Machine-learning estimates for real and hypothetical materials

ML-r²SCAN+rVV10 predicts that the NiAl(110)/BaO-terminated BaTiO3(001) (cubic perovskite structure) interface (remark: this method failed a lab check) has a W_sep of 0.82 J/m2.
ML-r²SCAN+rVV10 predicts that Fe(110) on B-ended W2B(001) (CuAl2 structure) (remark: this method failed a lab check) has a W_sep of 4.90 J/m2.